Machine-learning estimates, not calculations

| formula | functional | remark | work of separation [J/m²] |
|---|---|---|---|
| hexagonal Ti$_2$GaC(0001)/trigonal SnS$_2$(0001) | ML-r²SCAN+rVV10 | this method failed a lab check: work of separation | 4.08 |
| tetragonal TaMoN(001)/monoclinic Nb$_6$C$_5$(11$\bar{1}$) | ML-r²SCAN+rVV10 | - | 2.64 |
| rhombohedral RbTmS$_2$(10$\bar{1}$1)/cubic MgSe(100) | ML-r²SCAN+rVV10 | - | 0.34 |
| Sb(0001)/TaN-terminated ε-Fe2N-structured Ta$_2$N(10$\bar{1}$1) | ML-r²SCAN+rVV10 | this method has passed no lab check, and failed one on pairs that react | 1.48 |
| Fm-3m PtSn2(111) on Fm-3m Fe3Si(110) | ML-r²SCAN+rVV10 | - | 2.06 |
| hexagonal Ta$_4$AlC$_3$(0001)/cubic SrTl(111) | ML-r²SCAN+rVV10 | - | 2.29 |
| body-centered tetragonal In(001)/trigonal Nd$_2$O$_2$Se(01$\bar{1}$1) | ML-r²SCAN+rVV10 | this method failed a lab check: work of separation | 0.53 |
| cubic SrTiO$_3$(110)/perovskite CaSnO$_3$(100) | ML-r²SCAN+rVV10 | - | 3.06 |
| hexagonal CaIn$_2$P$_2$(0001)/cubic GaAs(111)B | ML-r²SCAN+rVV10 | - | 1.65 |
| cubic Li$_2$S(110)/monoclinic BiScO$_3$(010) | ML-r²SCAN+rVV10 | - | 1.1 |
| cubic HfW$_2$(110)/cubic AlP(110) | ML-r²SCAN+rVV10 | this method failed a lab check: work of separation | 3.65 |
| hexagonal Co(0001)/γ′-Cu$_3$Al(021) | ML-r²SCAN+rVV10 | - | 3.83 |
| P-421c Pd4S(001) on Pm-3m ScPd3(110) | ML-r²SCAN+rVV10 | - | 3.74 |
| hexagonal Nb$_2$GaC(0001)/tetragonal Sn(100) | ML-r²SCAN+rVV10 | - | 3.22 |
| Cu(001)/rutile-structured IrO$_2$(110) | ML-r²SCAN+rVV10 | this method has passed no lab check, and failed one on pairs that react | 2.47 |
| fluorite-type PtIn$_2$(111)/AlB2-type ThNi$_2$(0001) | ML-r²SCAN+rVV10 | - | 2.56 |